Estimated by a model fitted to DFT

compound; method; remark; work of separation [J/m²]
ZnSe2(110) [Pa-3]/MgH2(110) [P42/mnm]; ML-r²SCAN+rVV10; -; 0.87
RbDyO2(10-11) [R-3m]/Sr2Sn(001) [Pnma]; ML-r²SCAN+rVV10; -; 0.91
P4/mmm TiAl(110) on P4/mmm FePt(100); ML-r²SCAN+rVV10; -; 4.83
TiB2(0001) [P6/mmm]/BN(0001) [P63/mmc]; ML-r²SCAN+rVV10; this method failed a lab check: work of separation; 1.2
Gd2BiO2(103) [I4/mmm]/GaSb(110) [F-43m]; ML-r²SCAN+rVV10; this method failed a lab check: work of separation; 0.79
LaRh(010) [Cmcm]/Cu2SnTe3(010) [Imm2]; ML-r²SCAN+rVV10; -; 1.65
ScPt3(100) [Pm-3m]/LiI(100) [Fm-3m]; ML-r²SCAN+rVV10; this method failed a lab check: work of separation; 0.92
Ir(111) on MgWO4(−111); ML-r²SCAN+rVV10; this method failed a lab check: a work of adhesion's change between two substrates; 1.08
Nb5N6(0001) [P63/mcm]/TiIr3(111) [Pm-3m]; ML-r²SCAN+rVV10; -; 2.98
Nb6C5(11-1) [C2/m]/Zr3O(10-11) [R-3c]; ML-r²SCAN+rVV10; -; 4.02
Im-3m Ta(110) on P3221 SiO2(01-11); ML-r²SCAN+rVV10; this method failed a lab check: work of separation; 2.69
RuAl(110) on Ti2N(101); ML-r²SCAN+rVV10; this method has passed no lab check, and failed one on pairs that react; 3.62
YScO3(100) [Pnma]/RuSb2(110) [Pnnm]; ML-r²SCAN+rVV10; -; 0.68
Sb(01-15) [R-3m]/TiAl(101) [P4/mmm]; ML-r²SCAN+rVV10; -; 1.73
ThTe(110) [Pm-3m]/CsO(011) [Immm]; ML-r²SCAN+rVV10; this method failed a lab check: work of separation; 0.29
NbPd3(112) [I4/mmm]/Tm2O2S(01-11) [P-3m1]; ML-r²SCAN+rVV10; this method failed a lab check: work of separation; 1.89